ML-r2SCAN + SOC predicts that C$_{11}$H$_6$Sn$_2$N$_6$O (space group Ima2) has a SOC-induced conduction-band spin splitting of 0.2 meV.
ML-r2SCAN + SOC gives Rh$_2$GaK$_3$O$_6$ (space group C2/m) a SOC-induced conduction-band spin splitting of 0.0 meV.
ML-r2SCAN + SOC predicts that trigonal As2CuYZn (space group P3m1, #156) has a SOC-induced conduction-band spin splitting of 0.1 meV.
ML-r2SCAN + SOC gives SnGe$_2$Si (space group I$\bar{4}$2d) a SOC-induced conduction-band spin splitting of 0.1 meV.